Estimated by a model fitted to DFT

Calculations on vanadium interstitial migration in carborundum (SiC) (P6₃mc) (4H, charge state +1) with surrogate HSE06 hybrid DFT yield a migration barrier of 3.2 eV. Calculations on interstitial Fe [0] in GeO2 (rutile) with estimated r2SCAN yield a migration barrier of 0.39 eV.